| Formula | Space group | System | Functional | Remark | Result |
|---|---|---|---|---|---|
| Ce2Se2Te | I4/mmm | - | ML-r2SCAN+U and HSE06 | - | static relative permittivity 27.4 |
| Ca4SiSb4 | P-43n | - | ML-r2SCAN+rVV10 | - | r2SCAN-BTE orientationally averaged lattice thermal conductivity at 300 K in the isotopically pure limit 1.50 W/mK |
| YInS3 | P21/m | - | ML-r2SCAN+rVV10 | without LO-TO splitting | top zone-centre optical mode 366 1/cm |
| Ba6Rh2Sb | C2/m | - | ML-r2SCAN+rVV10 | - | plasma energy 1.79 eV |
| YMg2Ag2 | I4/mmm | (301) surface | ML-DFT-r2SCAN | - | workfunction 3.67 eV |
| Er2Mo3Si | R-3m | (01-12) face | ML-RPBE | - | hydrogen adsorption energy calculated with the RPBE functional -0.85 eV |
| NaCoHf2F11 | C2/m | - | ML-r2SCAN+U | - | electron band mass 40 m₀ |
| amorphous In0.56Te0.35Zn0.09O1.63 | - | - | ML-r2SCAN+rVV10 | a learned potential made the glass | elastic modulus 75 GPa |
| W0.68Co0.19B0.13 glass | - | - | ML-DFT-r2SCAN | a learned potential made the glass | volumetric mass density 16.39 g cm⁻³ |
| amorphous La0.53Hf0.34Ti0.13O1.73 | - | - | ML-r2SCAN with HSE06's shift | a learned potential made the glass; this method failed a lab check | predicted optical gap E_opt from Tauc extrapolation 4.69 eV |
| K2Nb3F9 | C2/m | - | ML-DFT-r2SCAN | - | high-frequency dielectric constant ε_∞ (r2SCAN) 2.71 |
| Mg2ZnTe3 | Cc | - | ML-r2SCAN and r2SCAN+rVV10 | - | static relative permittivity 8.2 |
| Si0.96875Ge0.03125/Si heterojunction grown on GaAs(001) | - | - | ML-HSE06 with spin–orbit coupling | this method failed a lab check | VBM of Si0.96875Ge0.03125 relative to Si 0.02 eV |
| Cu3NbPo4 | P-43m | - | ML-r2SCAN+rVV10, quasi-harmonic to first order | - | direction-averaged linear expansion coefficient α_L(300 K) computed with the r2SCAN functional 12.8 ppm/K |
| Fmmm Cs2P3(111) on R-3m RbSmSe2(0001) | - | - | ML-r2SCAN+rVV10 | this method failed a lab check | work per unit area to separate the interface into two free surfaces 0.49 J/m2 |
| Ag3Te3AsP2S3 | P1 | - | ML-DFT-r2SCAN | - | G 10.5 GPa |